Estimated by a model fitted to DFT

| crystal | functional | remark | work of separation [J/m²] |
|---|---|---|---|
| TbMg(111) [Pm-3m] covered by WN(0001) [P-6m2] | ML-predicted r2SCAN+rVV10 | - | 4.13 |
| TaGe2(10-10) [P6222] covered by Mo2C(010) [Pbcn] | ML-predicted r2SCAN+rVV10 | - | 4.03 |
| LaS(100) [Fm-3m] covered by TaSi2(0001) [P6422] | ML-predicted r2SCAN+rVV10 | - | 2.14 |
| CaO2H2(0001) [P-3m1] covered by PbSe(100) [Fm-3m] | ML-predicted r2SCAN+rVV10 | - | 0.3 |
| Nb2C(100) [Pnma] covered by Pt(100) [Fm-3m] | ML-predicted r2SCAN+rVV10 | - | 4.92 |
| ScS(100) [Fm-3m] covered by ScAl3(100) [Pm-3m] | ML-predicted r2SCAN+rVV10 | - | 1.2 |
| La2O2Te(101) [I4/mmm] covered by PrOCl(001) [P4/nmm] | ML-predicted r2SCAN+rVV10 | - | 0.32 |
| CaPtO3(011) [Cmcm] covered by Pt(100) [Fm-3m] | ML-predicted r2SCAN+rVV10 | this method failed a lab check: work of separation | 2.47 |